Estimates, from a fitted model

Columns: ML-estimated band gap [eV]; ML-estimated bulk modulus K [GPa]; ML-estimated θ_D [K]
KGeAs | 0.88 35.7 257
beryllium zinc nitride Be$_{2.71}$Zn$_{0.29}$N$_{2}$ | 4.18 208 1102
Ge1.75Si0.25S3 | 2.57 20.9 228
Cu1.86Ag0.14ZnSnSe4 | 1.00 60 244
Sb2Se2.32S0.68 (Pnma) | 1.22 29.3 182
N$_{4}$Si$_{2}$Sn | 3.38 177 627
calcium gold fluoride CaAu$_{2}$F$_{8}$ (P4/mcc) | 3.45 20.5 186
Y$_{1.2}$Sc$_{0.8}$Co$_{2}$Se$_{2}$O$_{3}$ | 1.23 84 299
Pb0.99Sr0.01S | 0.42 54 189
Ba$_{0.18}$Eu$_{0.001}$Cl$_{1.819}$I | 2.24 10.1 117
barium chromium indium oxide BaCr$_{2}$In$_{2}$O$_{7}$ | 2.30 145 419
RbZn$_{2}$BBr$_{1.8}$Cl$_{0.2}$O$_{3}$ | 5.92 26.9 210
Ba$_{3}$ClO$_{10}$V$_{3}$ | 3.03 49.6 299
NaEuSe2 | 1.42 41.2 207
Na2SnHgS4 | 2.37 26.5 177
CsNa1.6Li0.4As | 0.84 18.4 180
Cs2HfSe2O6F2 | 4.90 30.5 228
CuGaI0.7Br3.3 | 3.37 16.6 145
strontium chromium selenide SrCrSe$_{3}$ | 0.61 54 224
CdSe0.88S0.12 | 1.74 54 186
Ag$_{4}$Sb$_{8}$Se$_{24}$Sn$_{5}$ | 0.92 34.9 170
aluminum scandium silver selenide Al$_{0.3}$Sc$_{0.7}$AgSe$_{2}$ | 1.53 60 214
indium yttrium oxide In$_{1.88}$Y$_{0.12}$O$_{3}$ | 3.70 176 422
cesium potassium tin bromide Cs$_{0.87}$K$_{0.13}$SnBr$_{3}$ | 1.86 16.8 136
Cd0.5Zn0.56S0.44Se0.5 | 2.35 63 239
SiAg8Se6 | 1.09 48.0 151
Ca2Ga2CuO6 | 2.82 103 409
indium tin thallium selenide In$_{0.8}$Sn$_{0.94}$Tl$_{0.06}$Se$_{2}$ | 1.13 34.0 181
AgBi$_{2}$BrTe$_{3}$ | 0.43 34.0 143
nickel iron oxide Ni$_{0.95}$Fe$_{0.05}$O | 3.68 192 588
gold phosphide AuP$_{7}$ | 0.81 47.6 313
GdO0.01N0.99 | 1.37 168 435